Neural-network predictions for real and hypothetical materials (not calculations)

We ran ML-r2SCAN+rVV10 on amorphous Si68H16Ni16 at 2.475 g/cm³ (remark: a learned potential made the glass) and found that its E-modulus is 119 GPa. When the (210) face of cubic ordered CaZr0.5Ti0.5O3 (Fm-3m) (from the bulk band edges) is calculated with ML-HSE06, the VBM depth below vacuum is 6.43 eV. When Al_{Hf} in tetragonal ordered Hf0.25Zr0.75O2 (I-42m) (at the defect's most favorable μ limit) is calculated with ML-r2SCAN with HSE06 band edges (remark: further charges may be stable), the defect formation energy E^f for a mid-gap Fermi level is 0.53 eV. We ran ML-r2SCAN+rVV10 on monolayer GaSe on PtTe and found that its unrelaxed W_sep is 0.28 J m⁻². When In on Hg's site in Hg2SnSiAs4 (I-4) is calculated with ML-HSE06 (remark: further charges may be stable), the (+1/0) thermodynamic transition level above the valence band edge is 0.08 eV. When tetragonal Be2SnAs2Te (I-4m2) (temperature: 300) is calculated with ML-r2SCAN+rVV10, the isotropic average of the lattice thermal conductivity tensor at room temperature without isotopic disorder (phonon Boltzmann equation, r2SCAN meta-GGA) is 37 W m-1 K-1. When the (010) face of orthorhombic Zn2Mn3O8 (Ibam) (from the bulk band edges) is calculated with ML-HSE06, the VBM depth below vacuum is 7.88 eV. When Ta vacancy in RbTaNb2O8 (Cmcm) is calculated with ML-HSE06 (remark: further charges may be stable), the (0/-1) thermodynamic transition level above the valence band edge is 1.69 eV.